{"formula": "amorphous Si48Ta45Y7 oxide", "xc": "ML-r2SCAN", "remark": "a learned potential made the glass", "estimated gap with tail states [eV]": 3.9}
{"formula": "amorphous SiO2–HfO2 dielectric stack incorporating a layer of Sm–W–O with cation fractions of 75% Sm and 25% W", "xc": "ML-r2SCAN", "remark": "a learned potential made the glass; this method failed a lab check; the HfO2 is largely crystalline", "threshold shift [V]": -0.36}